Sb (space group Cmce), dilute limit of Al doping by ML-r2SCAN+rVV10 => enthalpy of solution from the pure element 0.27 eV